# Approximate values from a learned model for known or invented materials

- R3m Sb2TeSe2(0001) on C2/m Lu2Si2O7(110): ML-r2SCAN+rVV10 with HSE06 band edges valence band discontinuity ΔEv (positive if higher in the film) 2.97 eV